Task: estimate the ML-r²SCAN result for BeBr12Pt2Zn in P-1.
Answer: electron band mass 2.7 m0

Task: estimate the ML-HSE result for Sc on Ca's site in CaSc2GeO6 in R3 (remark: further charges may be stable).
Answer: transition level ε(+/0) measured from the VBM 5.3 eV